# Values estimated by a neural network for known or invented materials

When AuGa$_2$Te$_4$ (#166) is calculated with ML-r2SCAN meta-GGA, the elastic stiffness C33 is 48 GPa. We ran ML-r2SCAN meta-GGA on alpha-K$_2$Hg$_3$Ge$_2$S$_8$ and found that its elastic stiffness C33 is 46 GPa. When Ce$_3$DyAl$_2$Ru$_6$Rh$_8$ (#5) is calculated with ML-r2SCAN meta-GGA, the elastic stiffness C33 is 265 GPa. When YZrTi2Ge2 (I4mm) is calculated with ML-r2SCAN meta-GGA, the elastic stiffness C33 is 222 GPa.